formula	symmetry	case	theory	remark	result
amorphous Zr0.7Mg0.3O1.7 on Ge	-	-	ML-r2SCAN with hybrid band edges	a learned potential made the glass; this method failed a lab check	conduction band offset (CBO, Zr₀.₇Mg₀.₃O₁.₇ relative to Ge) 2.4 eV
amorphous As₃₅Hf₂₆Se₂₄Pb₁₅	-	-	ML-r2SCAN with HSE06's shift	a learned potential made the glass; this method failed a lab check	estimated optical band gap E_g from the Tauc plot 1.5 eV
single-layer BiOCl in contact with Cr(110)	-	-	ML-r2SCAN+rVV10	-	work per unit area to rigidly separate the interface 1.5 J/m²
AlAuYb	Pnma	neutral Al vacancy defect, Al-rich conditions	ML-DFT-r2SCAN	-	ΔE_f 1.6 eV
RhTcHf₂	P4/mmm	-	ML-DFT-r2SCAN	-	ΔE_f -0.8 eV per atom
Ag₃Na₂FrP₂	R3̄m	-	ML-r2SCAN+rVV10	-	effective mass (holes) 0.5 m_0
amorphous Si39K29Al23Ni9 oxide	-	-	ML-r2SCAN with HSE06's shift	a learned potential made the glass; this method failed a lab check	estimated optical band gap E_g from the Tauc plot 5.2 eV
GaAuBaSe₃	C2/m	(001) surface plane	ML-DFT-r2SCAN	-	ionisation energy 5.3 eV
NpAlTe₃	R3̄	(0001) surface plane	ML-DFT-r2SCAN	-	ionisation energy 5.2 eV
LaScO₃/PbTi₀.₅Sn₀.₅O₃ heterostructure, (001) orientation, at the in-plane lattice constant of Ba₀.₅Sr₀.₅TiO₃	-	-	an ML model of a dielectric-dependent hybrid + spin-orbit coupling	this method failed a lab check	valence band discontinuity ΔE_v (positive if higher in LaScO₃) -0.8 eV
amorphous Hf₀.₆₃Sc₀.₂₈Al₀.₀₉O₁.₂₈N₀.₃₆	-	-	ML-DFT-r2SCAN	a learned potential made the glass	static relative permittivity 21
interface between Ni₃Nb and amorphous Al₂O₃, with 4.5 O/nm² at the interface	-	-	ML-DFT-r2SCAN	a learned potential made the glass; this method failed a lab check	effective work function 4.8 eV
Al₂Co₃Y₃Se	P4/nmm	-	ML-DFT-PBEsol	-	elastic shear modulus 47 GPa
single-layer BiOI in contact with Nb₂CS₂	-	-	ML-r2SCAN+rVV10 with HSE06 band edges	this method failed a lab check	Schottky barrier Φ_n 0.9 eV
VTiBiKO₆	Pma2	-	ML-DFT-r2SCAN	-	electron band mass 3 m_0
CaMg2 on Ge(110)	-	-	ML-DFT-r2SCAN	-	interface energy -0.6 J/m²
sodium ferrate(IV)	P1̄	neutral O vacancy defect, O-rich conditions	ML-r2SCAN+U	-	ΔE_f 2.6 eV
amorphous Te₈₀Ge₁₂Si₈	-	-	ML-r2SCAN+D3	a learned potential made the glass	formation energy per atom 0.1 eV per atom
Au3PS3	C2221	carriers: holes	ML-HSE06 with spin-orbit coupling where it matters, averaged at 300 K, over all directions	-	HSE06 mean hole effective mass m_h* 0.8 m_0
CdSb2S4	C2/m	-	ML-r2SCAN and r2SCAN+rVV10	-	electronic dielectric constant 8
amorphous In47Sn45Zr8 oxide	-	-	ML-DFT-r2SCAN	a learned potential made the glass	static relative permittivity 16
amorphous Ga₄₅As₃₉Sb₁₆	-	-	ML-r2SCAN+D3	a learned potential made the glass	formation energy per atom -0.3 eV per atom
stack with a mixed oxide of titanium (75%) and samarium (25%) between amorphous SiO₂ and amorphous HfO₂	-	-	ML-DFT-r2SCAN	a learned potential made the glass; this method failed a lab check; the HfO2 is largely crystalline	gate threshold voltage shift -0.16 V
CuInCr4Te8	F-43m	-	ML-DFT-r2SCAN	-	ΔE_f -0.4 eV per atom
LuBa₃B₉O₁₈	P6₃/m	(101̄2) surface plane	ML-DFT-r2SCAN	-	ionisation energy 5.7 eV
Zn₂HgCu₂S₅	C2	-	ML-DFT-r2SCAN	-	bulk modulus 77 GPa
Zn(0001) on B-ended Ta2B(001) (CuAl2 structure)	-	-	ML-r2SCAN+rVV10	this method failed a lab check	interfacial cleavage energy 2.5 J/m²
amorphous Co₅₈W₂₉Fe₁₃	-	-	ML-DFT-r2SCAN	a learned potential made the glass	formation energy per atom 0.2 eV per atom
MgSiP2	I-42d	V on Mg's site	ML-DFT-HSE06	further charges may be stable	(+/0) defect level above the top of the valence band 0.9 eV
amorphous Si₄₇Te₄₅As₈	-	-	an ML model of a learned potential	-	mass density 4.1 g cm⁻³
Ge31TcS8Se24	R3m	-	ML-r2SCAN+rVV10	-	elastic shear modulus 24 GPa
CdSiTeO₆	P4₂nm	-	ML-r2SCAN, without spin-orbit coupling, over all directions	-	electron band mass 0.3 m_0